At the ML-r2SCAN meta-GGA level, triclinic CaB₂TeO₆ in P-1 shows a bulk modulus of 89 GPa.